Estimates for ideal, clean interfaces

Compound & Method & Remark & Work of separation [J/m²] \\
\hline
P$\bar{3}$m1 TiSe$_2$(0001) deposited on R$\bar{3}$m CuRhO$_2$(11$\bar{2}$0) & estimated r²SCAN+rVV10 & this method failed a lab check: work of separation & 0.88 \\
I-4 Ni3P(100) on Fm-3m NaBr(110) & estimated r²SCAN+rVV10 & this method failed a lab check: work of separation & 0.64 \\
P42/mnm Ti2N(210) on Fm-3m Th(111) & estimated r²SCAN+rVV10 & - & 2.73 \\
Pm-3m TiIr3(100) on Pnma CaSnO3(010) & estimated r²SCAN+rVV10 & this method failed a lab check: work of separation & 3.76 \\
Cmcm BaPd(010) on Fm-3m CoSi2(111) & estimated r²SCAN+rVV10 & - & 1.58 \\
P6$_3$/mmc Ti(0001) deposited on P6$_3$/mmc ZrNi$_3$(0001) & estimated r²SCAN+rVV10 & - & 4.55 \\
R-3c Al2O3(0001) on P-3m1 CaZn2As2(0001) & estimated r²SCAN+rVV10 & - & 1.02 \\
P$\bar{3}$1m Ta$_2$N(11$\bar{2}$$\bar{1}$) deposited on P4/mmm FePd(101) & estimated r²SCAN+rVV10 & - & 3.68 \\
P$\bar{6}$2m Pt$_2$Ge(11$\bar{2}$1) deposited on C2/m Pt$_3$Si(11$\bar{1}$) & estimated r²SCAN+rVV10 & - & 2.94 \\
R$\bar{3}$m Y$_2$C(0001) deposited on P6$_3$/mmc CuS(0001) & estimated r²SCAN+rVV10 & - & 5.17 \\
P$\bar{3}$1m Ta$_2$N(0001) deposited on Pmc2$_1$ AlGaN$_2$(010) [wurtzite (10-10)] & estimated r²SCAN+rVV10 & this method failed a lab check: work of separation & 4.22 \\
Fd$\bar{3}$m YPt$_2$(110) deposited on Pnma NiGe(101) & estimated r²SCAN+rVV10 & - & 3.19 \\